Hi all, just a reminder that the ML-estimated longitudinal sound velocity of Ni3Os is 5.5 km/s.